Neither calculated nor measured, every value below is a machine-learned model's estimate of what the named method would find. Some random noise has been added.

The entry for the first-neighbour pair formed by the Se-on-Mo substitution and the Pd adatom in monolayer MoTe2 (remark: all defects neutral) records the estimated HSE06 binding energy as 2.1 eV.
Note on the Zr_i defect sitting between the Nb4N5 film and the Si(001) surface (remark: an idealized interface): energy of segregation (dopant at the optimal interface site minus dopant in the semiconductor) with estimated r2SCAN is -3.5 eV.
System: the complex formed when an extra Cl atom between lattice sites joins a cluster of three C substituted next to a vacancy in Si; functional: estimated HSE06; sequential binding energy (energy with which the preformed neutral cluster holds one further neutral interstitial): about 4.71 eV.
The estimated r2SCAN functional places the dopant segregation energy for a substitutional Al atom where LaRh3 meets Si(111) (remark: an idealized interface) at about -1.67 eV.
The short answer is that the estimated r2SCAN dopant segregation energy (positive if the dopant prefers the semiconductor interior to every interface site) for interstitial Ti at the interface that SiGe3(001) forms with amorphous Al0.7Ca0.3O1.35 (remark: an idealized interface; a learned potential made the glass) is -4.8 eV.
Estimated r2SCAN+rVV10 | Re-ended ReB2(0001) (rhenium diboride structure) coated with Sb(0001), with 1.14 ML of Cr at the boundary (remark: this method has passed no lab check, and failed one on pairs that react) | relaxed separation work (lower of the values for leaving the impurity on the film or on the substrate) | about 2.9 J/m2
